| formula | method | remark | result |
|---|---|---|---|
| Immm Sr2PdO3(001) on I41/amd ScVO4(110), fit 2 | ML-r²SCAN+rVV10 with HSE06 band edges | - | valence band discontinuity ΔEv (positive if higher in Sr2PdO3) 3.03 eV |
| RbYS2(10-14) (R-3m) deposited on As2Se3(010) (P21/c) | ML-r²SCAN+rVV10 with HSE06 band edges | - | valence band discontinuity ΔEv (positive if higher in RbYS2) -0.02 eV |
| CaTe(100) (Fm-3m) deposited on CaWO4(001) (I41/a) | ML-r²SCAN+rVV10 with HSE06 band edges | - | valence band discontinuity ΔEv (positive if higher in CaTe) 4.22 eV |
| Pnma GeSe(100) on R-3m CuAlO2(01-12) | ML-r²SCAN+rVV10 with HSE06 band edges | - | valence band discontinuity ΔEv (positive if higher in GeSe) 0.93 eV |
| YPtSb(110) (F-43m) deposited on Ga2Te5(101) (I4/m) | ML-r²SCAN+rVV10 with HSE06 band edges | - | valence band discontinuity ΔEv (positive if higher in YPtSb) 1.14 eV |
| AlGa3N4(010) (Cm) [wurtzite (11-20)] deposited on SiO2(10-10) (P3221) | ML-r²SCAN+rVV10 with HSE06 band edges | - | valence band discontinuity ΔEv (positive if higher in AlGa3N4) 2.25 eV |
| P3221 SiO2(10-10) on P63/m Ca5As3O12F(11-20) | ML-r²SCAN+rVV10 with HSE06 band edges | - | valence band discontinuity ΔEv (positive if higher in SiO2) -0.66 eV |
| P63/mmc BN(0001) on R-3 ZnGeO3(0001) | ML-r²SCAN+rVV10 with HSE06 band edges | - | valence band discontinuity ΔEv (positive if higher in BN) 0.34 eV |
| HfZrO4(001) (P-1) [baddeleyite (001)] deposited on BaTiO3(100) (P4mm) | ML-r²SCAN+rVV10 with HSE06 band edges | - | valence band discontinuity ΔEv (positive if higher in HfZrO4) -0.55 eV |
| La3TaO7(001) (Cmcm) deposited on ZnGeN2(010) (Pna21) | ML-r²SCAN+rVV10 with HSE06 band edges | - | valence band discontinuity ΔEv (positive if higher in La3TaO7) -0.82 eV |
| R-3m GaGeTe(0001) on P-3m1 Pr2O3(01-11) | ML-r²SCAN+rVV10 with HSE06 band edges | 4f levels left out | valence band discontinuity ΔEv (positive if higher in GaGeTe) 1.54 eV |
| AgInSe2(110) (I-42d) deposited on MoSe2(0001) (P63/mmc), fit 2 | ML-r²SCAN+rVV10 with HSE06 band edges | - | valence band discontinuity ΔEv (positive if higher in AgInSe2) -0.41 eV |